# Learned estimates of DFT results for materials that may not exist (not simulated directly)

Task: estimate the ML-r2SCAN+rVV10 with HSE06 band edges result for Pm-3m SrTiO3(100) on I-4 ZnIn2Se4(001), fit 2.
Answer: VBO (SrTiO3 relative to ZnIn2Se4) -1.57 eV

Q: What does ML-r2SCAN+rVV10 with HSE06 band edges give for Fm-3m Na2S(111) on R-3c AlF3(11-20)?
A: The VBO (Na2S relative to AlF3) is 7.04 eV.